Machine-learning estimates, not calculations

* HfO2 (Pca21), complex of In at a Hf site and an O vacancy: ML-estimated HSE06 binding energy (positive if they attract) (In_Hf(-1) + v_O(-1) → In_Hf–v_O(-2)) 0.88 eV
* 4H-SiC, nearest-neighbor pair of Be replacing a C atom and a B_Si substitution: ML-HSE06 (remark: shallow levels aren't counted) transition level above valence band (+1/0) 0.58 eV